Rough figures, taken from calculations and perturbed at random

{"compound": "diamond cubic Si", "system": "N_Si-S_Si complex", "method": "approximate HSE06", "pairing energy (N_Si (q = 0) + S_Si (q = +1) → (N_Si–S_Si) (q = +1), positive means attraction) [eV]": 2.27}
{"compound": "ordered Hf0.5Zr0.5O2", "space_group": "Pc", "system": "Al_Hf-Ta_Hf complex, an ordered alloy", "method": "approximate HSE06", "pairing energy (Al_Hf (q = 0) + Ta_Hf (q = +1) → (Al_Hf–Ta_Hf) (q = +1), positive means attraction) [eV]": 0.5}
{"compound": "4H-SiC", "system": "Sc_Si-O_i complex", "method": "approximate HSE06", "pairing energy (EF = Ev + Eg/2, positive means attraction) [eV]": 0.92}
{"compound": "wurtzite ZnO", "space_group": "P6_3mc", "system": "V_O-V_O complex", "method": "approximate HSE06", "remark": "v_O–v_O(+4) may not be converged", "pairing energy (p-type limit, EF = Ev, positive means attraction) [eV]": -1.58}
{"compound": "C", "space_group": "Fd-3m", "system": "O_C-O_C complex", "method": "approximate HSE06", "pairing energy (O_C (q = +1) + O_C (q = +1) → (O_C–O_C) (q = +2), positive means attraction) [eV]": 4.19}
{"compound": "BN", "space_group": "F-43m", "system": "S on N's site next to interstitial H", "method": "approximate HSE06", "remark": "S_N–H_i(+2) is lower with its parts further apart", "pairing energy (p-type limit, EF = Ev, positive means attraction) [eV]": -1.35}
{"compound": "monoclinic HfO2", "space_group": "P21/c", "system": "S on O's site next to interstitial Cu", "method": "approximate HSE06", "remark": "a level of S_O–Cu_i may be missing", "pairing energy (S_O (q = 0) + Cu_i (q = +2) → (S_O–Cu_i) (q = +2), positive means attraction) [eV]": 0.7}
{"compound": "2H-AlN", "system": "C_N-Ga_Al complex", "method": "approximate HSE06", "pairing energy (C_N (q = +1) + Ga_Al (q = 0) → (C_N–Ga_Al) (q = +1), positive means attraction) [eV]": 0.34}